Estimated by a model fitted to DFT

Task: estimate the ML-predicted hybrid DFT (HSE06) result for the (F_i–Cr_i) defect complex in diamond cubic Si (remark: shallow levels aren't counted).
Answer: trap level Et − Ev (+2/0) 0.24 eV